Estimates, from a fitted model

Columns: ML-estimated energy gap [electron volts]; ML-estimated highest optical mode frequency [cm⁻¹]; ML-estimated volume per atom [Å³]; ML-estimated heat of formation [eV/atom]; ML-estimated T_m [K]
SbSe2 | 1.16, 254, 26.8, -0.21, 831
Ca2BaO2.85Mn0.15 | 4.09, 451, 16.21, -3.07, 2173
CaNi3Fe4O12 | 0.97, 649, 9.72, -1.65, 1602
KRbBi8S13 | 1.10, 303, 26.8, -0.50, 1013
CoAgSe2 | 0.42, 267, 18.99, -0.29, 1083
Li0.675Ga0.62Ge0.3285Si0.0365S2 | 3.65, 490, 21.0, -1.00, 1099
EuCuBiS3 | 1.21, 293, 22.9, -1.09, 1207
K2Ti3O7 [P21/m] | 3.44, 888, 13.75, -3.05, 1574
Ag2HgGeTe4 | 0.39, 224, 30.8, -0.11, 847
Cd0.98In0.02S | 2.47, 292, 25.0, -0.77, 1646
RbTaSe2O7 | 4.50, 932, 16.23, -1.83, 1145
K0.96Na0.04F | 10.38, 226, 19.02, -2.95, 1077
Cs3Nb9(WO8)4 | 2.05, 924, 14.05, -2.63, 1740
Tm0.75Lu0.25VO4 | 3.65, 902, 12.96, -3.17, 1991
Sr2PN3 | 3.39, 1055, 14.48, -1.22, 1845
Bi2AuSe4Cl | 0.86, 235, 25.9, -0.34, 853
In1.6Sc0.4O3 | 3.49, 658, 12.65, -2.34, 2227
GdBiO3 | 3.13, 604, 15.58, -2.51, 1687
Cs2SnI0.2Cl5.8 [Fm-3m] | 4.12, 316, 31.4, -1.77, 790
SrB4S7 | 3.86, 780, 16.73, -0.88, 1198
CaNb2Bi1.2La0.8O9 | 3.61, 848, 13.55, -2.81, 1648
Se0.9O0.1 | 1.93, 528, 26.6, -0.07, 445
Cu0.32Bi2Se2.97S0.03 | 0.66, 197, 27.8, -0.32, 936
Na2VI3O11 | 2.58, 885, 14.73, -1.03, 735